Estimated by a model fitted to DFT

surrogate HSE06 run on zinc-blende AlAs (F4̄3m, cubic), H–F defect pair (Hᵢ–F_As) finished: binding energy of the complex (F_As× + Hᵢ′ ⇌ (F_As–Hᵢ)′, positive = bound) = 1.18 eV
ML-estimated HSE06 run on diamond cubic Si, Li–Pd defect pair (Liᵢ–Pd_Si) finished: binding energy of the complex (Pd_Si′ + Liᵢ• + e⁻ ⇌ (Pd_Si–Liᵢ)′, positive = bound) = 0.9 eV
estimated HSE06 run on α-quartz SiO2 (P3221), Be on Si's site next to interstitial N finished: binding energy of the complex (Be_Si′′ + Nᵢ× ⇌ (Be_Si–Nᵢ)′′, positive = bound) = 0.51 eV
ML-predicted HSE06 run on A-La₂O₃, Si–Si defect pair (SiO–SiO) finished: binding energy of the complex (Si_O•• + Si_O•• ⇌ (Si_O–Si_O)••••, positive = bound) = 2.45 eV